Read every value below as a machine-learned estimate of what the stated method would give, not as a calculation or measurement. Some random noise has been added.

The ML-predicted r2SCAN+rVV10 functional places the relaxed adhesion energy (work per area to split the interface, minimized over which surface keeps the impurity) for Sr (001) on BaO-terminated BaZrO3 (001) with 11.0 atoms of boron per square nanometre where the two meet (remark: this method failed a lab check: a work of adhesion's change between two substrates) at 0.9 J/m^2.
We report the ML-predicted HSE association energy (positive = bound) for neutral defects for a pair made of a Hf interstitial defect and a P-on-O substitution (Hf(i)–P(O)) in rhombohedral lanthanum aluminate (R-3c) as 5.0 eV.
We consider interstitial Ni next to interstitial Ru in diamond cubic Si (Fd-3m), for which the ML-predicted HSE binding energy (positive if they attract) (between neutral defects) is about 1.3 eV.
The relaxed work of adhesion for an interface holding a sheet density of 8.6e14 hydrogen atoms per cm² between Co (0001) and La2SiO5 (100) (remark: this method failed a lab check: a work of adhesion's change between two substrates), according to ML-predicted r2SCAN+rVV10, is about 0.87 J/m^2.
Going by ML-predicted HSE, the binding energy (positive if they attract) (between neutral defects) for a W interstitial defect next to H substituting for O in ferroelectric orthorhombic HfO2 should be 2.70 eV.
The binding energy of the complex for neutral defects (energy cost of separating the pair) for Ti on Si's site next to interstitial Fe in diamond cubic Si (Fd-3m), according to ML-predicted HSE, is about 1.5 eV.
